Surrogate-model predictions

1. Cu2O (space group Pn-3m), Si at a Cu site paired with a Zn_Cu substitution: surrogate HSE06 reaction energy gain for Si_Cu(+1) + Zn_Cu(+1) → Si_Cu–Zn_Cu(+2) -0.27 eV
2. HfZrO4 (space group Pc), Ca_Zr substitution paired with substitutional La on the Hf sublattice, an ordered alloy: estimated HSE06 stabilization energy of the pair in Ca_Zr(0) + La_Hf(+1) → Ca_Zr–La_Hf(+1) 0.75 eV
3. rutile TiO2, interstitial Ta atom in the +5 charge state: ML-predicted r2SCAN kinetic barrier to long-range diffusion 1.36 eV
4. germanium, arsenic atom occupying a germanium site next to an extra, interstitial potassium atom: ML-predicted HSE06 binding energy for E_F pinned at the conduction band's bottom 0.11 eV
5. 4H-SiC, Ag on Si's site next to N on C's site: ML-estimated HSE06 (remark: shallow levels aren't counted) +1/0 level, VBM-referenced 0.31 eV
6. HfO2 (space group Pca21), interstitial H paired with an extra, interstitial Ni atom: estimated HSE06 binding energy of the pair in charge state -3 0.36 eV
7. beta-Si3N4 (space group P63/m), nearest-neighbor pair of a Mn_i interstitial and a vacancy on the Si site: ML-estimated HSE06 (remark: shallow levels aren't counted) location of ε(-3/-4) above the valence band edge 5.71 eV
8. silicon, nearest-neighbor pair of fluorine at a silicon site and carbon at a silicon site: ML-estimated HSE06 neutral-state association energy 1.2 eV
9. wurtzite AlN (space group P63mc), first-neighbour pair formed by Si on the Al sublattice and Ga at a site normally held by N: ML-HSE06 binding energy (positive if they attract) (between neutral defects) 3.44 eV
10. monoclinic ZrO2 (space group P21/c), Sc on Zr's site next to interstitial C: surrogate HSE06 (remark: shallow levels aren't counted) 0/-1 ionization level above the VBM 3.37 eV
11. zinc-blende ZnS, Ba on Zn's site next to interstitial Cr: ML-estimated HSE06 binding energy of the +1 complex 0.18 eV
12. crystalline InGaZnO4, with Ga and Zn ordered in rows, Be_Zn-Mg_In complex: ML-estimated HSE06 binding energy of the +1 complex 0.14 eV
13. zinc-blende GaAs, F_As substitutional defect as a nearest neighbour of the Ga monovacancy: ML-estimated HSE06 pair binding energy (F_As(+2) + v_Ga(-1) → F_As–v_Ga(+1)) 2.16 eV
14. Si2N2O (space group Cmc21), H atom at an interstitial site beside Te at an O site: surrogate HSE06 binding energy (positive if they attract) (Fermi level at the conduction band's bottom) -0.53 eV
15. wurtzite ZnO, Ag_Zn-V_O pair: estimated HSE06 binding energy (positive if they attract) (Fermi level at the valence band's top) 0.46 eV
16. 2H-WSe2, P on Se's site next to Zn on W's site: estimated HSE06 binding energy (attraction positive) for P_Se(-1) + Zn_W(0) → P_Se–Zn_W(-1) 0.47 eV
17. AlAs (space group F-43m), Mo migration by the vacancy mechanism, zinc-blende, on Al's site, paired with a vacancy of Al, charge -2: surrogate HSE06 migration energy 2.19 eV
18. zinc-blende GaP, Se on P's site next to interstitial Ga: ML-predicted HSE06 defect-pair binding energy for Se_P(+1) + Ga_i(+3) → Se_P–Ga_i(+4) -1.53 eV
19. SiO2 (space group P3221), 0 state of interstitially diffusing As, α-quartz: ML-predicted r2SCAN activation energy for migration 0.65 eV
20. hexagonal La2O3, As_O-F_O pair: ML-estimated HSE06 fixed-charge binding energy (q = 0) 0.4 eV
21. bixbyite Y2O3, F-on-O substitution as a nearest neighbour of an interstitial Li atom: ML-predicted HSE06 (remark: shallow levels aren't counted) ε(+2/0) referenced to the valence band edge 4.62 eV
22. In0.5Ga0.5As, with In and Ga in alternate (001) planes (the real alloy is mostly random), Mn_Ga-Sr_Ga complex: ML-estimated HSE06 (remark: shallow levels aren't counted) -1/-2 ionization level above the VBM 0.5 eV
23. cassiterite (SnO2), Ag replacing a Sn atom paired with a Sc_Sn substitution: estimated HSE06 (remark: shallow levels aren't counted) transition level above valence band (+1/0) 0.45 eV
24. GeO2, Cr atom at an interstitial site [+1], rutile: ML-HSE06 migration energy 0.5 eV